This document contains no calculations or measurements, only machine-learned estimates of what each named method would give. Some random noise has been added.

As for an interstitial Sc atom at the buried interface of RhSi-covered Si (001) (remark: an idealized interface), the energy of segregation (dopant at the optimal interface site minus dopant in the semiconductor) with ML-r²SCAN comes out at -3.35 eV.
The ML-HSE data give the binding energy (positive if they attract) (between neutral defects) for the Cd_Ge–Se_Ge pair in α-germanium as 2.1 eV.
Note on an interstitial Na atom at the buried interface of a-Ti0.6Zn0.4O1.6-covered SiGe (001) (remark: an idealized interface; a learned potential made the glass): bulk-to-interface segregation energy with ML-r²SCAN is -3.9 eV.
With ML-r²SCAN, the dopant segregation energy (positive if the dopant prefers the semiconductor interior to every interface site) for the Yb/Ge (110) interface with one S atom in an interstitial position (remark: an idealized interface) is -4.2 eV.
The ML-HSE functional places the binding energy (positive if they attract) (between neutral defects) for the complex formed by copper replacing cerium and silicon replacing oxygen in ceria (ceric oxide) at 4.3 eV.
For reference, the ML-r²SCAN film-substrate work of separation (including relaxation, with the impurity remaining on the surface where it is more stable) for the Au (001)/Pd2Si (0001) boundary decorated with Cl at 3/4 monolayer coverage (remark: not checked against measurements) is about 0.2 J m⁻².
The ML-HSE result for the interstitial detachment energy (cost of moving the added interstitial far from the cluster, all species neutral) of an interstitial N atom attached to the vacancy-dopant cluster Mg3V in Si-I is about 3.7 eV.
According to ML-r²SCAN+rVV10, the work of adhesion (energy per area to part the interface into relaxed surfaces, leaving the impurity where the energy is lower) for Ti-terminated TiB2 (0001) covered first with F at 0.67 monolayer coverage and then with Mo (110) (remark: this method has passed no lab check, and failed one on pairs that react) equals 1.10 J m⁻².
Next is interstitial Na next to interstitial vanadium in diamond-cubic Ge (Fd-3m), where ML-HSE puts the binding energy (positive if they attract) (between neutral defects) at 1.10 eV.
Checked the ML-r²SCAN+rVV10 work of separation after relaxation for Os (0001) on C-terminated WC (0001) with H at an areal density of 10.3 nm^-2 between them (remark: this method has passed no lab check, and failed one on pairs that react) and got about 2.2 J m⁻².
ML-HSE | Cl on O's site next to Ge on Zr's site in monoclinic ZrO2 (P21/c) | binding energy (positive if they attract) (between neutral defects) | about 1.6 eV
In ML-HSE, the binding energy (positive if they attract) (between neutral defects) associated with substitutional La on the Ge site neighboring the Hf interstitial in zinc blende SiGe (F4̄3m, no. 216, an ordered alloy) is 2.4 eV.
Question: For interstitial Pd next to interstitial Pd in zinc-blende SiGe (F-43m, an ordered alloy), what is the binding energy (positive if they attract) (between neutral defects) in ML-HSE? Answer: 0.6 eV.
If ML-HSE is used for the Br-Ta pair (Br_{Si}–Ta_{Ge}) in zinc-blende Si0.5Ge0.5 (ordered mixed crystal), the resulting complex binding energy (neutral pair from neutral constituents, isolated defects minus complex) is 1.3 eV.
